Estimates, from a fitted model

For each compound: ML-estimated C_12 [GPa]; ML-estimated volume per atom [Å³]; ML-estimated formation enthalpy [eV/atom]; ML-estimated room-temperature thermal conductivity [W m⁻¹ K⁻¹]; ML-estimated Debye temperature [K]
Ca<sub>2</sub>SrBP<sub>3</sub>, 23 23 -1.02 2.3 327
Hf<sub>3</sub>SiO<sub>8</sub>, 170 10.7 -3.67 4.6 476
PdAl<sub>3</sub>, 70 15.8 -0.52 43 435
Fd-3m Fe2.0175V0.6725Al0.19O4, 130 10.7 -1.98 3.4 498
ScAl6V2Cu2Pb, 66 15.8 -0.33 4.1 436
Co<sub>4</sub>Fe<sub>2</sub>Mn, 150 11.8 -0.13 65 450
Hf<sub>3</sub>P<sub>4</sub>, 61 17.4 -1.25 5.2 351
MnBaP<sub>2</sub>O<sub>6</sub>, 45 13.9 -2.75 1.9 359
AgI0.91S0.09, 22 31 -0.28 0.18 111
AuCr<sub>3</sub>, 100 13.8 0.10 6.7 325
strontium bromide iodide, 15 35 -2.24 0.74 156
Ho<sub>2</sub>Zr<sub>0.1</sub>Ti<sub>1.9</sub>O<sub>7</sub>, 120 11.8 -3.65 1.8 523
Ce<sub>0.97</sub>La<sub>0.03</sub>O<sub>1.975</sub>, 110 13.4 -3.80 10 452
Fe2.925Ca0.081Mg0.0683Zn0.0007Al1.9Si3O12, 110 9.6 -2.76 4.3 714
C0.42P0.58, 14 18.7 0.45 14 255
selenium hexafluoride, 3.4 14.8 -1.62 1.5 152